Estimated by a model fitted to DFT

- tetragonal MnIr (101) on an orthorhombic Bi2TeO6 (110) substrate: ML-r2SCAN+rVV10 (remark: this method failed a lab check: work of separation) work of separation per unit area 2.95 J m⁻²
- orthorhombic CrB (111) on a rutile IrO2 (110) substrate: ML-r2SCAN+rVV10 work of separation per unit area 2.75 J m⁻²
- L12 ThRh3 (100) on an orthorhombic CsPbBr3 (010) substrate: ML-r2SCAN+rVV10 (remark: this method failed a lab check: work of separation) work of separation per unit area 1.57 J m⁻²
- R-3m SrSn2As2(0001) on Fd-3m SrPd2(111): ML-r2SCAN+rVV10 work of separation per unit area 1.29 J m⁻²
- rhombohedral As (0001) on a WC-type MoP (10-11) substrate: ML-r2SCAN+rVV10 work of separation per unit area 1.59 J m⁻²
- orthorhombic PtGe (001) on a tetragonal Cu2ZnSiTe4 (001) substrate: ML-r2SCAN+rVV10 (remark: this method failed a lab check: work of separation) work of separation per unit area 1 J m⁻²
- hexagonal Pd2Ge (10-10) on a body-centered tetragonal In (101) substrate: ML-r2SCAN+rVV10 work of separation per unit area 2.06 J m⁻²
- cubic HfRu (110) on a fcc Th (100) substrate: ML-r2SCAN+rVV10 work of separation per unit area 3.16 J m⁻²
- P-3m1 Nd2O2Se(01-11) on I-42d MgGeP2(001): ML-r2SCAN+rVV10 work of separation per unit area 0.84 J m⁻²
- tetragonal LaCuOS (001) on an orthorhombic CaCl2 (100) substrate: ML-r2SCAN+rVV10 work of separation per unit area 0.53 J m⁻²
- NaTl-type LiGa (100) on a cubic GaSb (100) substrate: ML-r2SCAN+rVV10 (remark: this method failed a lab check: work of separation) work of separation per unit area 1.74 J m⁻²
- brownmillerite Ba2In2O5 (100) on a cubic SrZrO3 (110) substrate: ML-r2SCAN+rVV10 work of separation per unit area 2.1 J m⁻²